This document contains no calculations or measurements, only machine-learned estimates of what each named method would give. Some random noise has been added.

For the 1NN complex of an interstitial Nb atom with interstitial Ta in Sc2O3, we find the ML-HSE06 neutral complex binding energy to be about 0.44 eV.
With ML-HSE06, the complex binding energy (sum of the two neutral formation energies minus that of the neutral pair) for an added C atom on top of the layer and an adsorbed Li atom on neighbouring sites in monolayer MoS2 is about 2.2 eV.
In the ML-HSE06 description of the 1NN complex of the Co_Zn substitutional defect with the Na_Zn substitutional defect in ZnS, the neutral binding energy (referenced to the two isolated neutral defects, positive if pairing is favoured) is 3.2 eV.
If you need the defect-defect binding energy for a complex of one Ag atom in an interstitial position and one Si atom in place of a host C atom at nearest-neighbour separation in diamond (remark: all defects neutral), ML-HSE06 gives about 0.76 eV.
The predicted binding energy (energy released when two neutral defects form a neutral pair) for the C interstitial adjacent to a single Si atom replacing S in bulk 2H-MoS2, using ML-HSE06, is 1.4 eV.
Q: What is the ML-HSE06 pairing energy (isolated neutral defects minus neutral pair, positive if bound) for the first-neighbour pair formed by the Te_As substitutional defect and one Co atom in an interstitial position in AlAs (F-43m)? A: 0.4 eV.
At the ML-HSE06 level, the pair binding energy (neutral charge states, negative if unbound) for an adsorbed Ag atom and the Hf_W substitutional defect side by side in monolayer WS2 is about 2.23 eV.
